Surrogate-model predictions

Within ML-estimated r2SCAN+rVV10, P4/mmm platinum manganese (101)/C2/m tantalum diantimonide (20-1) is found to have a work of separation W_sep of 2.23 J/m^2. F-43m silicon carbide (100)/Pbcn rhodium(III) sulfide (100) was studied in ML-estimated r2SCAN+rVV10, where its work of separation W_sep equals 3.4 J/m^2.